Machine-learning estimates, not calculations

crystal & space group & case & functional & remark & result \\
\hline
monoclinic HfO2 & - & Cr(i)-Mg(Hf) associate & estimated DFT-HSE06 & shallow levels aren't counted & (2−/−) charge transition level above the VBM 4.42 eV \\
beta-Ga2O3 & C2/m & Br on O's site next to interstitial Cr & ML-predicted DFT-HSE06 & shallow levels aren't counted & (3+/4+) charge transition level above the VBM 1.02 eV \\
monoclinic ZrO2 & - & P(Zr)-N(O) associate & ML-estimated DFT-HSE06 & - & E_b for Fermi level at the host's own trapped hole's level (positive = bound) 0.78 eV \\
zincblende GaP & - & K(i)-Mo(Ga) associate & surrogate DFT-HSE06 & - & E_b for (Mo(Ga)-K(i))[2+] from Mo(Ga)[+] + K(i)[+] (positive = bound) -0.14 eV \\
anatase TiO2 & No. 141 & Zr(Ti)-C(O) associate & ML-DFT-HSE06 & - & E_b for Fermi level at the host's own trapped hole's level (positive = bound) -0.03 eV \\
C & Fd-3m & P on C's site next to W on C's site & estimated DFT-HSE06 & - & E_b for (P(C)-W(C))[+] from P(C)[+] + W(C)[0] (positive = bound) -0.2 eV \\
2H-WSe2 & - & Nb(W)-Ba(W) associate & ML-predicted DFT-HSE06 & shallow levels aren't counted & (3−/2−) charge transition level above the VBM 1.34 eV \\
CdTe & F-43m & Si migration by the interstitial mechanism, zinc-blende, charge +4 & ML-predicted DFT-r2SCAN & - & migration barrier 1.27 eV \\
4H-SiC & - & Re(C)-N(C) associate & ML-DFT-HSE06 & - & E_b for (N(C)-Re(C))[3+] from N(C)[+] + Re(C)[2+] (positive = bound) -0.63 eV \\
molybdenite (MoS2) & No. 194 & Cr(i)-Zn(Mo) associate & estimated DFT-HSE06 & shallow levels aren't counted & (2−/−) charge transition level above the VBM 1.4 eV \\
wurtzite ZnO & P63mc & Mn on Zn's site next to interstitial Cu & surrogate DFT-HSE06 & - & E_b for (Mn(Zn)-Cu(i))[2+] from Mn(Zn)[+] + Cu(i)[+] (positive = bound) 0.21 eV \\
ZnSe & F-43m & Mo migration by the vacancy mechanism, zinc-blende, on Zn's site, paired with a vacancy of Zn, charge +2 & ML-DFT-HSE06 & - & migration barrier 1.89 eV \\
HfSiO4 & I41/amd & Al on Hf's site next to Y on Hf's site & estimated DFT-HSE06 & shallow levels aren't counted & (0/+) charge transition level above the VBM 0.2 eV \\
rhombohedral LaAlO3 & - & Y(La)-Y(La) associate & ML-DFT-HSE06 & - & E_b for (Y(La)-Y(La))[0] from Y(La)[0] + Y(La)[0] (positive = bound) -0.01 eV \\
rocksalt MgO & - & Cu(i)-Al(Mg) associate & ML-DFT-HSE06 & - & E_b for (Al(Mg)-Cu(i))[2+] from Al(Mg)[+] + Cu(i)[+] (positive = bound) -0.2 eV \\
diamond cubic Si & Fd-3m & interstitial Co next to interstitial F & surrogate DFT-HSE06 & - & E_b for neutral pair from neutral constituents (positive = bound) 1.57 eV \\
sinoite (Si2N2O) & - & Mn(i)-Sc(Si) associate & estimated DFT-HSE06 & - & E_b for Fermi energy at the conduction band edge (positive = bound) -0.15 eV \\
h-BN & P63/mmc & C on N's site next to Y on B's site & estimated DFT-HSE06 & - & E_b for (C(N)-Y(B))[−] from C(N)[−] + Y(B)[0] (positive = bound) 0.16 eV \\
cubic GaAs & - & Be(Ga)-Ba(Ga) associate & ML-DFT-HSE06 & shallow levels aren't counted & (0/+) charge transition level above the VBM 0.01 eV \\
tetragonal SnO & No. 129 & diffusion of interstitial N, +1 charge state & ML-estimated DFT-r2SCAN & - & migration barrier 1.28 eV \\
zincblende SiGe & - & Ta(Si)-C(Si) associate, compositionally ordered alloy & ML-estimated DFT-HSE06 & - & E_b for (C(Si)-Ta(Si))[+] from C(Si)[0] + Ta(Si)[+] (positive = bound) 0.14 eV \\
bixbyite In2O3 & No. 206 & Mo(In)-Be(In) associate & ML-estimated DFT-HSE06 & - & E_b for Fermi level at the host's own trapped hole's level (positive = bound) -0.29 eV \\
wurtzite GaN & - & Ca(Ga)-C(N) associate & estimated DFT-HSE06 & shallow levels aren't counted & (−/0) charge transition level below the CBM 2.36 eV \\
HfZrO4 & No. 7 & P(Zr)-Mg(Hf) associate, compositionally ordered alloy & estimated DFT-HSE06 & shallow levels aren't counted & (3−/−) charge transition level below the CBM 0.96 eV \\